ML estimates:

Calculations on CuAu (101)/magnesium orthosilicate (100) with ML-r2SCAN+rVV10 with HSE06 band edges yield an n-type Schottky barrier of 3.82 eV.
Calculations on CrO(AsO4) (P321) with ML-r2SCAN yield a predicted energy gap of 1.51 eV.
Calculations on tellurium-site boron (BTe) in BiSiTe$_3$ (P$\bar{3}$1m) with ML-HSE06 (remark: further charges may be stable) yield a trap level E$_t$ − E$_v$ (0/1-) of 0.05 eV.
Calculations on Y$_2$Co$_3$Ge$_4$ (P2$_1$/c) with ML-r2SCAN yield a shear modulus μ of 76 GPa.